crystal & symmetry & case & functional & remark & result \\
\hline
RaSnAs2 & I4/mcm & - & ML-DFT-HSE06 & - & estimated band gap 0.27 eV \\
Al & P63/mmc & dilute Mo solute & ML-DFT-r2SCAN & - & heat of solution from its element -0.71 eV \\
In$_{0.3125}$Al$_{0.6875}$P/Al$_{0.75}$Ga$_{0.25}$As$_{0.8125}$P$_{0.1875}$ heterojunction grown on GaP$_{0.75}$Sb$_{0.25}$(001) & - & - & ML-HSE06 + spin-orbit coupling & this method failed a lab check & hole barrier from the first layer into the second -0.37 eV \\
I$\bar{4}$2m Zr$_{3}$GeO$_{8}$ (001) covered by P2$_{1}$3 CoSi (100) & - & - & ML-r2SCAN+rVV10 & this method failed a lab check & work of separation 1.41 J/m² \\
O4 Sc1 V1 & No. 88 & substitutional chromium on the scandium site (Cr$_\text{Sc}$) & ML-DFT-HSE06 & further charges may be stable & transition level above valence band (0/-1) 3.20 eV \\
Al4 Ba1 O12 Sb2 & No. 87 & - & ML-DFT-HSE06 & - & estimated band gap 5.43 eV \\
a-Al$_{2}$O$_{3}$/crystalline CdBa interface & - & - & ML-DFT-r2SCAN & a learned potential made the glass & unrelaxed work of separation 2.13 J/m² \\
In (101) coating on Pd$_{2}$Si (0001) & - & - & ML-r2SCAN+rVV10 & this method failed a lab check & work of separation 2.07 J/m² \\
amorphous As47Sn37Y16 oxide & - & - & ML-r2SCAN+rVV10 & a learned potential made the glass & Young's modulus 83 GPa \\
a-ZrO$_{2}$/crystalline HfTaN$_{2}$ interface & - & - & ML-DFT-r2SCAN & a learned potential made the glass; this method failed a lab check & effective work function 4.11 eV \\
Cd7 O3 S4 & No. 43 & - & ML-DFT-r2SCAN & - & electronic permittivity 5.99 \\
Si$_{0.5}$Ge$_{0.5}$/As$_{0.53125}$Sn$_{0.46875}$ heterojunction grown on AlAs(110) & - & - & ML-HSE06 + spin-orbit coupling & this method failed a lab check & hole barrier from the first layer into the second -0.30 eV \\
a-ZrO$_{2}$/Nb$_{3}$In interface & - & - & ML-DFT-r2SCAN & a learned potential made the glass & unrelaxed work of separation 1.66 J/m² \\
C$_{6}$H$_{8}$CoCl$_{2}$Br$_{2}$ & No. 11 & neutral chlorine vacancy (V$_\text{Cl}$), Cl-rich conditions & ML-r2SCAN+rVV10 & - & formation energy 3.24 eV \\
Hg4 S6 Si1 & No. 198 & - & ML-DFT-HSE06 & - & estimated band gap 1.75 eV \\
Cu1 F7 K2 Sc1 & No. 15 & neutral potassium vacancy (V$_\text{K}$), K-rich conditions & ML-DFT-r2SCAN & - & formation energy 5.05 eV \\
W & Im-3m & dilute Bi solute & ML-DFT-r2SCAN & - & heat of solution from its element 3.99 eV \\
C$_{10}$H$_{10}$N$_{4}$O$_{6}$ & No. 43 & - & ML-r2SCAN+rVV10 & - & estimated band gap 2.61 eV \\
Al$_{0.875}$Ga$_{0.125}$Sb/CdS$_{0.6875}$Se$_{0.3125}$ heterojunction grown on InAs(110) & - & - & ML-HSE06 + spin-orbit coupling & this method failed a lab check & hole barrier from the first layer into the second 1.54 eV \\
Dy1 In4 Zn4 & No. 194 & - & ML-DFT-r2SCAN & - & resistivity at 300 K 22.6 μΩ cm \\
H impurity in Ag at T = 600 K & - & - & ML-DFT-r2SCAN & - & free energy of segregation to grain boundaries 0.00 eV \\
Mo & Im-3m & dilute Fe solute & ML-DFT-r2SCAN & - & heat of solution from its element 0.61 eV \\
Li3 Mg1 O2 Sb4(112) & No. 115 & - & ML-DFT-r2SCAN & - & work function 4.04 eV \\
Co & No. 225 & Al in dilute solid solution & ML-DFT-r2SCAN & - & heat of solution from its element -0.96 eV \\